Throughout this document, values are a machine-learned model's estimates of what the named functional would produce, not calculations or measurements. Some random noise has been added.

ML-r2SCAN puts the interfacial segregation energy (energy at the preferred interface site, taking the semiconductor interior as zero) for B occupying one Si site at the interface of calcium (fcc) on SiGe (001) (remark: an idealized interface) at -0.30 eV.
Method: ML-r2SCAN; property: interface segregation energy (referenced to the dopant inside the semiconductor, negative if the best interface site attracts it); structure: an interstitial C atom where potassium (bcc) meets silicon (111) (remark: an idealized interface); value: -1.6 eV.
ML-HSE06 puts the binding energy (separated minus paired, all defects neutral) for one H atom adsorbed on the sheet immediately neighbouring Ga on the Mo sublattice in monolayer molybdenum diselenide at about 1.6 eV.
Property: incremental interstitial binding energy; system: the vacancy-dopant cluster As3V in α-Ge with interstitial Ni attached (remark: all defects neutral); ML-HSE06 value: about 2.7 eV.
Based on ML-r2SCAN, the segregation energy for a substitutional Mg atom at the interface of silicon (001) with an overlayer of Ti$_5$Sn$_3$ (relaxed from COD 1541129) (remark: an idealized interface) is estimated at -3.0 eV.
The ML-r2SCAN relaxed film-substrate work of separation for an interface holding 13.2 atoms/nm² of N between chromium (110) and disilicon dinitride oxide (110) (sinoite type) (remark: not checked against measurements) is 1.2 J/m².
The bulk-to-interface segregation energy that ML-r2SCAN assigns to the P_Ge substitutional defect at the interface of germanium (001) with an overlayer of Yb$_3$Si$_5$ (AlB2 type with ordered vacancies) (remark: an idealized interface) is about -1.0 eV.
Turning to a Ba-on-W substitution complexed with a Bi-on-Se substitution (Ba_W–Bi_Se) in 2H-WSe2, the ML-HSE06 complex binding energy (positive if bound) for neutral defects amounts to 0.48 eV.
With the ML-HSE06 functional, the incremental interstitial binding energy for the defect in diamond-cubic Ge (Fd-3m) made by adding an extra Cr atom between lattice sites to the vacancy-dopant cluster Si3V (remark: all defects neutral) works out to 3.6 eV.
For the pairing energy (positive if bound) for neutral pair from neutral constituents for a substitutional gallium impurity at the lanthanum site neighboring a substitutional niobium impurity at the lanthanum site in rhombohedral LaAlO3, the ML-HSE06 value is 1.2 eV.
As for the vacancy-centred TeS2V cluster in Si-I, the total neutral-cluster binding energy with ML-HSE06 comes out at 8.3 eV.
Within ML-r2SCAN+rVV10, the film-substrate work of separation (including relaxation, with the impurity remaining on the surface where it is more stable) for titanium nitride (001) on osmium dioxide (110) (rutile type) with B at a dose of 1.0e15 cm^-2 between them (remark: this method has passed no lab check, and failed one on pairs that react) comes to 2.4 J/m².
The ML-HSE06 binding energy (positive if they attract) (between neutral defects) for a defect pair of the Sb vacancy and Pt at an interstitial site (V_Sb–Pt_i) in GaSb (gallium antimonide) is about 3.45 eV.
The ML-HSE06 prediction for the binding energy of the nearest-neighbour pair of the Co-on-Mo substitution and Bi occupying one S site in monolayer molybdenum disulfide (remark: all defects neutral) is 1.6 eV.
For lanthanum oxychloride (001) (matlockite type) covered first with N impurities at 4.8e14 cm⁻² and then with molybdenum (110) (remark: not checked against measurements), ML-r2SCAN gives the relaxed interfacial work of separation as 0.6 J/m².
Estimated binding energy (positive if they attract) (between neutral defects) for a Pd–As defect pair (Pd<sub>i</sub>–As<sub>Si</sub>) in β-Si<sub>3</sub>N<sub>4</sub> (ML-HSE06): 1.2 eV.
The total binding energy (neutral cluster relative to all its separate neutral parts, positive if bound) that ML-HSE06 assigns to a vacant site bordered by one Al and one Te in substitutional positions in α-Ge is about 3.3 eV.
